Predictions of a model fitted to DFT for materials that may not exist:

Compound & Space group & System & Theory & Remark & Result \\
\hline
Pt2CeGa & Fm-3m & - & ML-r²SCAN & - & total DOS at the Fermi energy calculated with SOC 1.0 per eV per atom \\
ZnZrO$_{3}$ & #62 & native O interstitial, under the most favorable growth conditions for the defect & ML-r²SCAN with HSE06 band edges & further charges may be stable & E$_{f}$(q = +2, E$_{F}$ = E$_{VBM}$) 1.3 eV \\
Er3Co11B4 & P6/mmm & - & ML-r²SCAN & - & 633 nm reflectance 59 % \\
double perovskite Ba$_{2}$InSbO$_{6}$ & - & K at the Ba position & ML-r²SCAN, against HSE06's band edges & - & deepest defect transition level, from the nearer of the VBM and CBM 0.5 eV \\
BaCuMn$_{2}$S$_{4}$ & #63 & - & ML-r²SCAN & - & ħω_p (intraband, unscreened) 1.7 eV \\
BiSc$_{2}$O$_{5}$ & #15 & - & ML-r²SCAN+SOC & - & valence-band spin-splitting strength α$_{v}$ 0.000 eV Å \\
Ti$_{2}$IrO$_{6}$ & #14 & - & ML-r²SCAN+rVV10 & - & volume 10 Å3/atom \\
Li3Ag2Sb3F22 & Cmme & F vacancy, in the growth that favours it most & ML-r²SCAN with HSE06 band edges & further charges may be stable & E$_{f}$(q = -1, E$_{F}$ = E$_{VBM}$) 4.5 eV \\
Ag$_{2}$CaSiTe$_{2}$Se$_{2}$ & #42 & - & ML-r²SCAN and r²SCAN+rVV10 & - & vibrational part of the static dielectric constant 6 \\
TiCrSi & #62 & - & ML-r²SCAN & - & fractional change in magnetic moment per fractional change in volume 3.1 \\
SrPd$_{2}$Sb$_{2}$ & #11 & - & ML-r²SCAN & - & shear wave velocity 1.6 km/s \\
SrS$_{2}$F$_{10}$ & #15 & - & ML-r²SCAN+rVV10 & - & maximum longitudinal phonon frequency at the Gamma point 832 1/cm \\
ZrRhPdAu & Pmmm & - & ML-r²SCAN & - & width of the energy range where the principal components of Re ε differ in sign 0.00 eV \\
Zn5Se4S & Imm2 & interstitial Se, in the growth that favours it most & ML-r²SCAN+rVV10 with HSE06 band edges & further charges may be stable & E$_{f}$(q = +2, E$_{F}$ = E$_{VBM}$) 1.9 eV \\
Y$_{3}$Bi$_{4}$Ge$_{2}$ & #12 & - & ML-r²SCAN & - & elastic stiffness constant C$_{11}$ 84 GPa \\
Sr$_{3}$AcZn$_{7}$Pd$_{4}$ & #63 & - & ML-r²SCAN & - & absorptive part of the interband relative permittivity at 0.5 eV 95 \\
Ba3Nb2InH7O11 & P212121 & - & ML-r²SCAN & - & energy separation ΔE to the next valence band 0.00 eV \\
Rb2GaCoSb2Se & C2/m & - & ML-r²SCAN+rVV10 & - & elastic stiffness constant C$_{33}$ 48 GPa \\
V$_{2}$CH & #141 & - & ML-r²SCAN & - & E$_{coh}$ with spin-orbit coupling 5.3 eV per atom \\
KZnGaF6 & Imma & - & ML-r²SCAN shifted to the HSE06 gap & - & refractive index for 589 nm light polarised parallel to the c-axis 1.4 \\
ordered Zr$_{0.5}$Ti$_{0.5}$Mo$_{2}$O$_{8}$ & #12 & - & ML-r²SCAN+rVV10 and r²SCAN & - & hole polaron binding energy 359 meV \\
Ti$_{3}$S & #63 & - & ML-r²SCAN & - & elastic stiffness constant C$_{66}$ 82 GPa \\
Sc$_{4}$CuSi$_{4}$Ni$_{3}$ & #62 & - & ML-r²SCAN & - & vibrational free energy at 298 K 8 meV/atom \\
Y6Mg2Sc9In11 & I4/mmm & - & ML-r²SCAN & - & 450 nm reflectance 46 % \\